Neural-network predictions for materials that may not exist.

## film of largely disordered Zr on ZrO$_2$, interfacial oxygen 7 nm⁻²
ML-r2SCAN results
remark: a learned potential made the glass; this method failed a lab check
eWF: 3.5 eV